Estimates, from a fitted model

# ML-estimated total thermal conductivity [W/(m K)]; ML-estimated Debye temperature [K]; ML-estimated indentation hardness [GPa]; ML-estimated volume per atom [Å³ per atom]
MnFe(AsS3)2 (#12), 2.05 250 1.8 20
Ho0.99Gd0.01PO4, 7.6 500 8.0 11.9
BaHo2SiS6, 0.95 280 3.9 23
Ti5Sn3P, 4.69 360 7.0 17.6
Gd3TaO7, 1.22 410 8 13.7
CsZn2BSe3Br2 (#155), 0.84 150 1.8 31
Si2Hg3Rh6, 32.7 270 4.6 15.1
CuCr1.25Sn0.75S4, 1.35 310 3.8 18.4
Zn0.97Co0.03F2, 5.8 420 2.9 11.6
germanium carbide, 536 740 24 11.9
Al0.1Ga0.9N, 32.0 640 16 11.4
CsK2MnAg3Se4, 0.52 160 0.9 27
CdGaAsSe, 5.3 250 3.0 25
Ba4NaCd6Sb4As3, 0.91 190 2.1 30
ferric iodide, 1.11 120 0.9 36
tin(II) tetrachloroaluminate, 0.70 160 1.0 29
As3InPd5 (#63), 10.5 220 3.8 16.5
CeFe2O5, 4.71 470 8 12.1
S2Ge0.08Si0.92, 4.20 290 2.4 24
I-43d Zr3V3Sb4, 3.99 320 5.1 19.7
Sc0.96Yb0.04BO3, 17.9 690 7.7 10.2
GdCl2.4Br0.6, 1.14 200 1.2 25
Cm Ca4GdGa3O10, 2.44 440 6.8 13.8
Pnma BPdSi, 20.5 420 11 12.0